Estimated by a model fitted to DFT

ML-estimated r²SCAN+rVV10 gives cubic Ir(100) on top of cubic ScF<sub>3</sub>(100) (remark: this method failed a lab check: work of separation) a work of separation of 0.51 J/m². ML-estimated r²SCAN+rVV10 gives CsCl-type TmTl(110) on top of rock-salt HgPo(110) a work of separation of 1.94 J/m². ML-estimated r²SCAN+rVV10 gives P63/mmc Pm(0001) on P-1 In4Sn3O12(01-1) (remark: this method failed a lab check: work of separation) a work of separation of 3.9 J/m². ML-estimated r²SCAN+rVV10 gives hexagonal Re(0001) on top of hexagonal AlB<sub>2</sub>(0001) a work of separation of 4.35 J/m². ML-estimated r²SCAN+rVV10 predicts that P2/c LuTaO4(010) on Immm CsO(010) has a work of separation of 0.54 J/m². ML-estimated r²SCAN+rVV10 predicts that orthorhombic PtSi(011) on top of InSe(0001) (P6<sub>3</sub>/mmc) (remark: this method failed a lab check: work of separation) has a work of separation of 0.44 J/m². ML-estimated r²SCAN+rVV10 gives cubic Cu<sub>3</sub>TaSe<sub>4</sub>(110) on top of orthorhombic CaTiO<sub>3</sub>(001) a work of separation of 0.82 J/m². ML-estimated r²SCAN+rVV10 predicts that cubic SrTiO<sub>3</sub>(110) on top of monoclinic Cu<sub>2</sub>SiSe<sub>3</sub>(010) has a work of separation of 1.35 J/m². ML-estimated r²SCAN+rVV10 gives hexagonal YGa<sub>2</sub>(10-11) on top of 4H SiC(11-20) (remark: this method failed a lab check: work of separation) a work of separation of 2.2 J/m². ML-estimated r²SCAN+rVV10 gives tetragonal InGaSb<sub>2</sub>(001) [zincblende (100)] on top of tetragonal LiOH(001) a work of separation of 0.36 J/m². ML-estimated r²SCAN+rVV10 predicts that orthorhombic SrSn(010) on top of B<sub>27</sub>-TiB(001) has a work of separation of 1.68 J/m². ML-estimated r²SCAN+rVV10 gives tetragonal MnIr(112) on top of hexagonal Tc(10-11) a work of separation of 4.85 J/m². ML-estimated r²SCAN+rVV10 gives tetragonal SrS<sub>2</sub>(100) on top of monoclinic As<sub>2</sub>Te<sub>3</sub>(001) a work of separation of 0.47 J/m². ML-estimated r²SCAN+rVV10 predicts that C40 NbGe<sub>2</sub>(0001) on top of cubic La(111) has a work of separation of 2.8 J/m². ML-estimated r²SCAN+rVV10 predicts that P4/nmm ZrSiS(001) on P2/c MgWO4(110) (remark: this method failed a lab check: work of separation) has a work of separation of 0.34 J/m². ML-estimated r²SCAN+rVV10 gives cubic CoGa(110) on top of hexagonal Ti(10-10) a work of separation of 4.33 J/m².